Machine-learning estimates, not calculations

Task: estimate the ML-predicted r2SCAN result for interstitial S atoms carrying total charge 0 in monoclinic HfO2.
Answer: migration barrier 1.82 eV